Estimated by a model fitted to DFT

| Compound | Theory | Remark | Result |
|---|---|---|---|
| Ta3AlC2 (0001) grown on GdGaO3 (110) | ML-r2SCAN+rVV10 | this method failed a lab check: work of separation | ideal work of separation (W_sep) 2.61 J/m2 |
| Sb (0001) grown on GaSb (111)A | ML-r2SCAN+rVV10 | this method failed a lab check: work of separation | ideal work of separation (W_sep) 0.57 J/m2 |
| HfSiS (001) grown on hexagonal MoTe2 (0001) | ML-r2SCAN+rVV10 | this method failed a lab check: work of separation | ideal work of separation (W_sep) 0.31 J/m2 |
| LaGa2 (0001) grown on V (111) | ML-r2SCAN+rVV10 | - | ideal work of separation (W_sep) 4.54 J/m2 |
| SrNb4O6 (001) grown on InP (100) | ML-r2SCAN+rVV10 | this method failed a lab check: work of separation | ideal work of separation (W_sep) 1.34 J/m2 |
| Pnnm RuAs2(010) on R-3m KDyS2(0001) | ML-r2SCAN+rVV10 | - | ideal work of separation (W_sep) 0.24 J/m2 |
| trigonal La2O3 (0001) grown on BeF2 (10-10) | ML-r2SCAN+rVV10 | - | ideal work of separation (W_sep) 1.51 J/m2 |
| FeNi3 (100) grown on Au (100) | ML-r2SCAN+rVV10 | - | ideal work of separation (W_sep) 3.42 J/m2 |
| TiO2 (112) [I41/amd] grown on CaO (100) | ML-r2SCAN+rVV10 | - | ideal work of separation (W_sep) 0.6 J/m2 |
| MnPd (001) grown on Y2BiO2 (001) | ML-r2SCAN+rVV10 | - | ideal work of separation (W_sep) 2.97 J/m2 |
| HfN (100) grown on Li3As (0001) | ML-r2SCAN+rVV10 | this method failed a lab check: work of separation | ideal work of separation (W_sep) 0.92 J/m2 |
| Re (0001) grown on Ni3S2 (10-11) | ML-r2SCAN+rVV10 | - | ideal work of separation (W_sep) 2.92 J/m2 |
| cubic ZnS (110) grown on PbTe (110) | ML-r2SCAN+rVV10 | - | ideal work of separation (W_sep) 0.42 J/m2 |
| Rh (001)–CaWO4 (112) interface | ML-r2SCAN+rVV10 | this method failed a lab check: a work of adhesion's change between two substrates | separation work 1 J/m2 |
| Na3OCl (100) grown on RbTbSe2 (0001) | ML-r2SCAN+rVV10 | - | ideal work of separation (W_sep) 0.41 J/m2 |
| InGaO3 (0001) grown on HoN (100) | ML-r2SCAN+rVV10 | - | ideal work of separation (W_sep) 1.54 J/m2 |
| I41md TaAs(001) on Fm-3m HfC(100) | ML-r2SCAN+rVV10 | - | ideal work of separation (W_sep) 2.77 J/m2 |
| VNi3 (112) grown on NbIr (101) | ML-r2SCAN+rVV10 | - | ideal work of separation (W_sep) 4.95 J/m2 |
| SiSe2 (010) grown on rhombohedral GeTe (11-20) | ML-r2SCAN+rVV10 | - | ideal work of separation (W_sep) 0.24 J/m2 |
| Ti5Al2C3 (0001) grown on MnIr (110) | ML-r2SCAN+rVV10 | - | ideal work of separation (W_sep) 4.93 J/m2 |
| AgScSe2 (10-10) grown on InS (010) | ML-r2SCAN+rVV10 | - | ideal work of separation (W_sep) 1.05 J/m2 |
| Nd (0001) grown on NaF (100) | ML-r2SCAN+rVV10 | this method failed a lab check: work of separation | ideal work of separation (W_sep) 0.48 J/m2 |
| SnTe (110) grown on CdZnTe2 (100) [zincblende (110)] | ML-r2SCAN+rVV10 | - | ideal work of separation (W_sep) 0.57 J/m2 |
| PdGa (100) grown on ZrW2 (100) | ML-r2SCAN+rVV10 | - | ideal work of separation (W_sep) 3.77 J/m2 |